Formula  Symmetry  Functional  Specific surface energy [J/m^2]
Ca<sub>2</sub>Mg<sub>12</sub>ScZn (10-1) surface  C2/m  ML-r²SCAN  0.78
Hf<sub>2</sub>S<sub>2</sub>O (10-2) surface  C2/c  ML-r²SCAN  0.85
Sm<sub>2</sub>NiAgO<sub>6</sub> (02-21) surface  R3  ML-r2SCAN+U+rVV10  1.37
PbZnCr(AsO<sub>4</sub>)<sub>2</sub> (01-1) surface  P-1  ML-r2SCAN+U  0.52
Mg<sub>15</sub>Cd<sub>8</sub>FeTe<sub>8</sub>S<sub>16</sub> (010) surface  P1  ML-r²SCAN  0.48
LiZr<sub>10</sub>GeBi<sub>7</sub>Se<sub>2</sub> (111) surface  I4/mmm  ML-r2SCAN+rVV10  1.01
Ca<sub>2</sub>Ti<sub>7</sub>O<sub>16</sub> (0001) surface  P-31m  ML-r²SCAN  0.82
(103) MnY8Ca3 surface  Pmmm  ML-r²SCAN  0.84